Estimates, from a fitted model

For each compound: ML-estimated Debye temperature [K]; ML-estimated room-temperature thermal conductivity [W/(m K)]; ML-estimated volume per atom [Å³]; ML-estimated fusion temperature [K]; ML-estimated bulk modulus B [GPa]
B2CePd3: 312 18.8 14.1 1651 156
Be4MgIn2Te8: 222 3.11 27 1222 41.0
ZrHo: 213 15.3 27 1691 58
K₃Ba₂Li₂P₃: 243 1.05 29 1076 25.6
Ta₀.₄₇Mn₀.₅₃: 369 22.0 14.2 2160 197
NaGa5Se2S6: 257 1.72 23 1200 36.4
Ir0.9Rh0.1: 411 125 14.1 2522 339
Dy₂Sb: 231 7.5 27 2199 69
tetragonal MgNiAs (P4/nmm): 332 16.1 15.8 1268 93
Mn3NbGa: 408 11.3 14.0 1575 138
LuMnGe: 294 3.06 18.5 1732 99
BaCuC: 231 3.18 23 1229 55
CaYSb: 272 5.3 29 2000 52
SnPb₃Br: 112 10.7 31 573 32.8
YAlPd2: 254 29.9 18.1 1615 110
Mg₀.₇Mn₀.₃As: 286 2.39 20 1231 52